Machine-learning estimates for known or invented materials (not calculations).

SrIrGa2 (Cmcm) / ML-r2SCAN / mean interband ε″ (800–2500 nm) 29.6
La2Al3ZnIn4 (Imma, no. 74) / ML-r2SCAN / mean interband ε″ (800–2500 nm) 53.0
La2CrSb4Pd10Au5 (P-4m2, no. 115) / ML-r2SCAN / mean interband ε″ (800–2500 nm) 37.5
Fr2AgHgF6 (Fm-3m, no. 225) / ML-r2SCAN / mean interband ε″ (800–2500 nm) 3.1